Estimates for ideal, clean interfaces

[surrogate r2SCAN+rVV10] P-3m1 SrMg2Sb2 (0001)/Fd-3m C (111): interface separation energy = 2.13 J m⁻²
[surrogate r2SCAN+rVV10] Fm-3m NbC(100) on P63/mmc Ti(10-10): interface separation energy = 3.67 J m⁻²
[surrogate r2SCAN+rVV10] Pnnm RuSb2 (010)/R-3m Ba3As2O8 (0001): interface separation energy = 0.32 J m⁻²
[surrogate r2SCAN+rVV10] Cmcm LaRh(010) on P-3m1 TiS2(0001) (remark: this method failed a lab check: work of separation): interface separation energy = 1.88 J m⁻²
[surrogate r2SCAN+rVV10] Fd-3m YRh2 (100)/Fd-3m Si (110) (remark: this method failed a lab check: work of separation): interface separation energy = 3.55 J m⁻²
[surrogate r2SCAN+rVV10] Fm-3m MgSe(100) on Ima2 Sr2In2O5(100): interface separation energy = 1.17 J m⁻²
[surrogate r2SCAN+rVV10] Fm-3m Cu (111)/F-43m AlAs (110) (remark: this method failed a lab check: work of separation): interface separation energy = 1.71 J m⁻²
[surrogate r2SCAN+rVV10] Ibam Ba2ZnBi2(010) on Pca21 HfO2(100): interface separation energy = 0.88 J m⁻²
[surrogate r2SCAN+rVV10] P63/mmc Ru(10-11) on I4/mcm Fe2B(001): interface separation energy = 5.27 J m⁻²
[surrogate r2SCAN+rVV10] P63/mmc Mg(10-10) on Fm-3m YB12(111): interface separation energy = 3.86 J m⁻²
[surrogate r2SCAN+rVV10] Fm-3m ZrC (100)/Fm-3m KBr (100) (remark: this method failed a lab check: work of separation): interface separation energy = 0.4 J m⁻²
[surrogate r2SCAN+rVV10] C2/m NbAs2 (20-1)/I-42m Ag2ZnSnS4 (110) (remark: this method failed a lab check: work of separation): interface separation energy = 0.73 J m⁻²
[surrogate r2SCAN+rVV10] Pmmn RuB2(100) on P6322 Ni3N(10-11): interface separation energy = 4.53 J m⁻²
[surrogate r2SCAN+rVV10] Pbcn W2C(010) on C2/m TaAs2(20-1): interface separation energy = 3.37 J m⁻²
[surrogate r2SCAN+rVV10] Im-3m K (110)/Ia-3 Y2O3 (110) (remark: this method failed a lab check: work of separation): interface separation energy = 0.48 J m⁻²
[surrogate r2SCAN+rVV10] Pm-3m YbIn(110) on Cmcm ZrSi(111): interface separation energy = 1.96 J m⁻²
[surrogate r2SCAN+rVV10] P63/mmc Tc (10-10)/P63/mmc Ti (10-11): interface separation energy = 5.3 J m⁻²
[surrogate r2SCAN+rVV10] P63/mmc Nb2GaC (0001)/I4/mmm ZrH2 (101): interface separation energy = 3.29 J m⁻²
[surrogate r2SCAN+rVV10] Cd (0001) in contact with YAlO3 (001) (remark: this method failed a lab check: a work of adhesion's change between two substrates): work of interfacial separation per unit area = 0.63 J m⁻²
[surrogate r2SCAN+rVV10] NiAl (110) in contact with PdSi (111) (remark: this method has passed no lab check, and failed one on pairs that react): work of interfacial separation per unit area = 2.49 J m⁻²
[surrogate r2SCAN+rVV10] Fm-3m Cu (100)/Pmn21 Cu2ZnSiS4 (010) (remark: this method failed a lab check: work of separation): interface separation energy = 1.14 J m⁻²
[surrogate r2SCAN+rVV10] Pmmn Cu3Sn (100)/Pm-3m TmTl (111): interface separation energy = 2.06 J m⁻²
[surrogate r2SCAN+rVV10] P63/mmc Ta2AlC(0001) on R-3m Sr3P2O8(01-12) (remark: this method failed a lab check: work of separation): interface separation energy = 1.15 J m⁻²
[surrogate r2SCAN+rVV10] Sr (111) in contact with CaTiO3 (100) (remark: this method failed a lab check: a work of adhesion's change between two substrates): work of interfacial separation per unit area = 1.17 J m⁻²